To the reader: each result here is what a machine-learned model estimates the named functional would give, not a calculation or measurement. Some random noise has been added.

For the binding energy (positive if they attract) (between neutral defects) of Hf on Si's site next to Hf on Si's site in diamond cubic Si (Fd-3m), ML-HSE06 yields 2.1 eV.
With the ML-HSE06 functional, the complex binding energy (neutral defects, > 0 is attractive) for Pt on Si's site next to interstitial Pt in zinc-blende SiGe (F-43m, an ordered alloy) works out to 1.6 eV.
Here the pair binding energy (energy cost of separating the pair) for neutral pair from neutral constituents for Mn on Si's site next to interstitial Sc in zinc-blende SiGe (F-43m, an ordered alloy) is given by ML-HSE06 as 2.4 eV.
ML-HSE06 pair binding energy (energy cost of separating the pair) for neutral defects for nickel in an interstitial position complexed with nickel at a substitutional site in diamond cubic Si (Fd-3m, No. 227): 1.6 eV.
As for the scandium–zirconium complex (Sc_Ge–Zr_i) in zincblende Si0.5Ge0.5 (alloy in an ordered configuration), the complex binding energy (positive = bound) for neutral pair from neutral constituents with ML-HSE06 comes out at 2.2 eV.
Note that the ML-HSE06 association energy for neutral defects (positive if bound) for La on Ge's site next to interstitial Mn in zinc-blende SiGe (F-43m, an ordered alloy) is about 1.97 eV.
For Mo on Ge's site next to Ti on Ge's site in diamond-cubic Ge (Fd-3m), ML-HSE06 gives the binding energy of the complex (neutral pair from neutral constituents, positive if bound) as 0.82 eV.
With ML-HSE06, the E$_{bind}$ (neutral defects, > 0 is attractive) for a defect pair of a Sn-on-Si substitution and a Pt-on-Ge substitution in zinc blende Si$_{0.5}$Ge$_{0.5}$ (F-43m, ordered alloy structure) is 0.15 eV.
The ML-HSE06 result for the binding energy (positive if they attract) (between neutral defects) of the O–Si complex (Oᵢ–Si_Ge) in diamond-cubic Ge is 0.76 eV.
Note that the ML-HSE06 E_b (energy released on pairing) for neutral defects for Mn_Ge–Re_Ge in α-Ge is about 2.02 eV.
What does ML-HSE06 give for the interstitial trapping energy of the Mo_i defect added to a vacancy decorated with three Se on adjacent substitutional sites in silicon-I (remark: all defects neutral)? 1.2 eV.
The ML-HSE06 binding energy Eb (neutral pair from neutral constituents, positive if bound) for a defect pair of a substitutional Zn impurity and a substitutional Zn impurity in diamond cubic Si is 1.55 eV.
For a H(i)-Ag(Ge) pair in zinc-blende Si0.5Ge0.5 (ordered alloy phase), we find the ML-HSE06 complex binding energy (isolated defects minus complex) for neutral pair from neutral constituents to be 1.5 eV.
The ML-HSE06 result for the association energy for neutral pair from neutral constituents (energy released on pairing) of O_i–H_Ge in zinc-blende SiGe (ordered mixed crystal) is 2.74 eV.
Applied to Ag on Ge's site next to interstitial Pd in zinc-blende SiGe (F-43m, an ordered alloy), ML-HSE06 gives the binding energy Eb (positive = bound) for neutral pair from neutral constituents as 1.5 eV.
[ML-HSE06] The neutral-interstitial binding energy for a single Mn interstitial held at a complex of one vacancy and two Mg on adjoining lattice sites in diamond-cubic Ge (Fd-3m) is about 2.0 eV.
Within ML-HSE06, the binding energy (positive if they attract) (between neutral defects) for the nickel–nickel complex (Ni_Si–Ni_i) in diamond cubic Si (Fd-3m) comes to 1.59 eV.
Within ML-HSE06, the stepwise interstitial binding energy for an interstitial Nb atom attached to a dopant-vacancy complex of composition Sn3V in Ge (remark: all defects neutral) comes to 2.2 eV.
